Predictions of a model fitted to DFT for materials that may not exist (not first-principles results)

| compound | space group | functional | work function [eV] |
|---|---|---|---|
| Y3HfP4(110) | Cmmm, orthorhombic | ML-DFT-r2SCAN | 2.8 |
| ScZn3Ga2Ge6(10-14) | R-3m, rhombohedral | ML-DFT-r2SCAN | 4.4 |